Estimated by a model fitted to DFT

baddeleyite-type hafnia, (Be(Hf)–Hf(O)) defect complex / ML-HSE (remark: shallow levels aren't counted) / acceptor ionization energy (0/1-) 4.46 eV
3C-silicon carbide, vacancy-mediated vanadium diffusion on the Si sublattice, q = 0 / estimated r²SCAN / migration barrier 5.14 eV
aluminum nitride, (Se(N)–V(Al)) defect complex / estimated HSE / pair binding energy for EF at the VBM (energy cost of separating the pair) 3.72 eV
θ-aluminum oxide, diffusion of interstitial C, q = +4 / surrogate r²SCAN / migration barrier 1.69 eV